Learned estimates of DFT results for materials that may not exist (not calculations):

compound  symmetry  functional  remark  result
NdSeF  P4/nmm  ML-DFT (r2SCAN)  -  density-of-states mass of conduction electrons 0.4 m_e
orthorhombic SrSn (001) on rhombohedral BaSnF6 (11-20)  -  ML-r²SCAN+rVV10 with HSE06 band edges  this method failed a lab check  hole injection barrier 7.3 eV
Ag4InAl3C8O24  P-1  ML-DFT (r2SCAN)  -  RI 1.8
ZnHgCd2Se4  I-42m  ML-r²SCAN+rVV10 and r²SCAN  -  (e31,f²/ε)_max 0.8 GPa